1. MgMn2Cu7Au6 [I-42m]: ML-DFT-r2SCAN size of the spin polarisation at Fermi level 1 %
2. cubic Ca3As2 [Ia-3]: ML-DFT-r2SCAN minimum lattice thermal conductivity 0.54 W/(m K)